1. Br6Ga2Ra (R3): ML-r²SCAN+rVV10 electron effective mass m* 0.93 m₀
2. melt-quenched amorphous 56SiO2-44SrO (mol%): ML-r2SCAN (remark: a learned potential made the glass) static relative permittivity εr 8.5
3. MnCr2VTe6 (I41/amd): ML-r2SCAN free-carrier plasma frequency 2.00 eV
4. melt-quenched amorphous 88Nb2O5-12Y2O3 (mol%): ML-r²SCAN with HSE06's shift (remark: a learned potential made the glass; this method failed a lab check) predicted Tauc gap energy ET 4.21 eV
5. amorphous Fe50B37P13: ML-r2SCAN (remark: a learned potential made the glass) formation energy E_f -0.03 eV atom⁻¹
6. CuGa2SbSe2 (I-4m2), copper vacancy (VCu): ML-DD-RSH-CAM (remark: further charges may be stable) (0/-1) thermodynamic transition level above the valence band edge 0.02 eV
7. FeGa4Hf3Pt15Sc12 (P4/mmm): ML-r2SCAN heat of formation -1.13 eV atom⁻¹
8. amorphous Ga65Ta31La4 oxide: ML-r2SCAN (remark: a learned potential made the glass) energy of formation -2.58 eV atom⁻¹